Neural-network predictions for known or invented materials.

Calculations on the Si(001)/RuZn3 interface, with Ge segregation with ML-r2SCAN with HSE06 band edges (remark: this method failed a lab check) yield a φBn of 0.5 eV.

Calculations on an amorphous SiO2/HfO2 gate stack with 50% Nd–50% Zr oxide dipole layer with ML-DFT-r2SCAN (remark: a learned potential made the glass; this method failed a lab check; the HfO2 is largely crystalline) yield a ΔVt of -0.35 V.

With ML-DFT-HSE06, we obtain for Ca2W3O8 [Cmm2] a static dielectric constant κ of 13.

Calculations on amorphous Fe71Al12Ni9C8 alloy with ML-DFT-r2SCAN (remark: a learned potential made the glass) yield an energy of formation of 0.1 eV/atom.

With ML-r2SCAN+U, we obtain for Ba3Mn2SnO9 [P63/mmc] (remark: without LO-TO splitting) a maximum zone-center phonon frequency (no LO-TO splitting) of 759 cm⁻¹.

Calculations on BeO3 [Aea2] with ML-DFT-r2SCAN yield a static dielectric constant κ of 5.0.

Calculations on a-Hf0.91Al0.09O1.623N0.221 with ML-r2SCAN with HSE06's shift (remark: a learned potential made the glass; this method failed a lab check) yield an estimated band gap energy by the Tauc method of 4.3 eV.

With ML-DFT-r2SCAN, we obtain for the AgGe23Sb8S48 (011) surface [Pm] a surface energy per unit area of 0.2 J/m2.

With ML-DFT-r2SCAN, we obtain for the ErRh2Si2 (101) surface [I4/mmm] an E_vac − EF of 3.6 eV.

With ML-HSE06 + spin-orbit coupling, we obtain for In0.6875Ga0.3125As/GaSb on GaSb(001) (remark: this method failed a lab check) a conduction-band offset (second layer minus the first layer) of 0.9 eV.

Calculations on a missing O atom in Li8Ta2O9 [P-1] with ML-r2SCAN with HSE06 band edges (remark: further charges may be stable) yield a charge-state transition level (+/0) referenced to the VBM of 4.5 eV.

With ML-r2SCAN+rVV10, we obtain for Cs2ZnS2 [P21/c] an effective mass of holes of 6 m_e.

Calculations on PuCrF6 [R-3m] with ML-r2SCAN+U and HSE06 yield an electronic contribution to the dielectric constant of 2.5.

Calculations on the (10-10) surface of Zr3Sn [P321] with an ML model of the study of adsorption in HSE06+D4 (starting from r2SCAN's structures) yield an energy of adsorption of CO from the D4-corrected HSE06 hybrid functional of -3.4 eV.

With ML-DFT-r2SCAN, we obtain for YMnZn4 [F-43m] a plasma frequency of 3.3 eV.

Calculations on Ba2CrCu5S6 [C2/m] with ML-DFT-r2SCAN yield an effective mass of holes of 1.2 m_e.